Values estimated by a neural network for materials that may not exist.

With ML-r²SCAN+rVV10, we obtain for orthorhombic Ag₃Sn(001)/monoclinic V₂O₅(001) (remark: this method failed a lab check) a work of separation (WoS) of 0.91 J m⁻².
With ML-r²SCAN+rVV10, we obtain for tetragonal BaO₂(001)/tetragonal GeO₂(100) (remark: this method failed a lab check) a work of separation (WoS) of 0.36 J m⁻².
With ML-r²SCAN+rVV10, we obtain for Pnma TiSi(110) on P3221 SiO2(10-10) (remark: this method failed a lab check) a work of separation (WoS) of 2.45 J m⁻².
Calculations on fcc Rh(110)/tetragonal Pd₄S(001), fit 3 with ML-r²SCAN+rVV10 (remark: this method failed a lab check) yield a work of separation (WoS) of 4.27 J m⁻².
With ML-r²SCAN+rVV10, we obtain for scheelite CaWO₄(101)/cubic KCl(100) (remark: this method failed a lab check) a work of separation (WoS) of 0.46 J m⁻².
Calculations on cubic LiBr(110)/tetragonal Bi₂O₂Se(112) with ML-r²SCAN+rVV10 (remark: this method failed a lab check) yield a work of separation (WoS) of 0.54 J m⁻².
Calculations on cubic RuAl(100)/cubic MgTe₂(110) with ML-r²SCAN+rVV10 (remark: this method failed a lab check) yield a work of separation (WoS) of 3.18 J m⁻².
With ML-r²SCAN+rVV10, we obtain for cubic Th₃P₄(110)/cubic SrTiO₃(100) (remark: this method failed a lab check) a work of separation (WoS) of 1.56 J m⁻².
Calculations on rhombohedral CaMgC₂O₆(101̄4)/cubic PbS(111), fit 2 with ML-r²SCAN+rVV10 (remark: this method failed a lab check) yield a work of separation (WoS) of 0.26 J m⁻².
With ML-r²SCAN+rVV10, we obtain for cubic Na₂Se(111)/hexagonal InGaO₃(0001) (remark: this method failed a lab check) a work of separation (WoS) of 0.54 J m⁻².
Calculations on tetragonal TiGa₃(001)/hexagonal Ru(0001) with ML-r²SCAN+rVV10 (remark: this method failed a lab check) yield a work of separation (WoS) of 4.77 J m⁻².
Calculations on cubic VH₂(110)/rhombohedral GaF₃(011̄2) with ML-r²SCAN+rVV10 (remark: this method failed a lab check) yield a work of separation (WoS) of 1.05 J m⁻².
Calculations on hexagonal CuScO₂(101̄0)/monoclinic Te₂O₅(001) with ML-r²SCAN+rVV10 (remark: this method failed a lab check) yield a work of separation (WoS) of 0.92 J m⁻².
Calculations on P63mc CdS(10-10) on I4/mcm TlSe(100) with ML-r²SCAN+rVV10 (remark: this method failed a lab check) yield a work of separation (WoS) of 0.43 J m⁻².
With ML-r²SCAN+rVV10, we obtain for cubic SrPd₂(111)/cubic HoTl(111) (remark: this method failed a lab check) a work of separation (WoS) of 2.26 J m⁻².
With ML-r²SCAN+rVV10, we obtain for P41212 Ti5Si4(001) on Fd-3m LaRh2(111) (remark: this method failed a lab check) a work of separation (WoS) of 3.69 J m⁻².
With ML-r²SCAN+rVV10, we obtain for α-Bi₂Ti₄O₁₁(201)/rhombohedral BaTiF₆(112̄0) (remark: this method failed a lab check) a work of separation (WoS) of 0.48 J m⁻².
With ML-r²SCAN+rVV10, we obtain for orthorhombic ScAlN₂(010) [wurtzite (10-10)]/NaCl-type TbTe(100) (remark: this method failed a lab check) a work of separation (WoS) of 1.40 J m⁻².
With ML-r²SCAN+rVV10, we obtain for rock-salt ThP(100)/α-Ge₃N₄(101̄0) (remark: this method failed a lab check) a work of separation (WoS) of 2.52 J m⁻².
Calculations on monoclinic Nb₂Se₃(101̄)/orthorhombic Sr₂Sn(100) with ML-r²SCAN+rVV10 (remark: this method failed a lab check) yield a work of separation (WoS) of 1.04 J m⁻².
With ML-r²SCAN+rVV10, we obtain for α-Al(100)/cubic RuAl(100), fit 2 (remark: this method failed a lab check) a work of separation (WoS) of 6.13 J m⁻².
Calculations on hexagonal Re(0001)/rhombohedral Sb₂TeSe₂(0001) with ML-r²SCAN+rVV10 (remark: this method failed a lab check) yield a work of separation (WoS) of 1.55 J m⁻².
Calculations on cubic BaSnO₃(100)/orthorhombic Ag₃PS₄(110) with ML-r²SCAN+rVV10 (remark: this method failed a lab check) yield a work of separation (WoS) of 0.73 J m⁻².
Calculations on fcc Cu(111)/pyrochlore La₂Zr₂O₇(110) with ML-r²SCAN+rVV10 (remark: this method failed a lab check) yield a work of separation (WoS) of 0.72 J m⁻².
Calculations on monoclinic Hf₂Te(100)/orthorhombic ScSi(111) with ML-r²SCAN+rVV10 (remark: this method failed a lab check) yield a work of separation (WoS) of 1.74 J m⁻².
With ML-r²SCAN+rVV10, we obtain for orthorhombic PtF₄(010)/trigonal InSiTe₃(0001) (remark: this method failed a lab check) a work of separation (WoS) of 0.79 J m⁻².
With ML-r²SCAN+rVV10, we obtain for R-3m Ba3Nb2O8(0001) on Fm-3m Au(111) (remark: this method failed a lab check) a work of separation (WoS) of 0.51 J m⁻².
With ML-r²SCAN+rVV10, we obtain for P-3m1 Ge2Sb2Te5(0001) on Pn-3m Cu2O(111) (remark: this method failed a lab check) a work of separation (WoS) of 0.77 J m⁻².
Calculations on cubic SrO(100)/cubic PbSe(100) with ML-r²SCAN+rVV10 (remark: this method failed a lab check) yield a work of separation (WoS) of 0.57 J m⁻².
With ML-r²SCAN+rVV10, we obtain for antiperovskite K₃OI(110)/trigonal CaMg₂N₂(101̄1) (remark: this method failed a lab check) a work of separation (WoS) of 0.44 J m⁻².
Calculations on orthorhombic Zr₃AlN(001)/fcc Cu(100), fit 4 with ML-r²SCAN+rVV10 (remark: this method failed a lab check) yield a work of separation (WoS) of 3.18 J m⁻².
With ML-r²SCAN+rVV10, we obtain for tetragonal SrO₂(001)/β-Zr₂N₂S(0001) (remark: this method failed a lab check) a work of separation (WoS) of 0.81 J m⁻².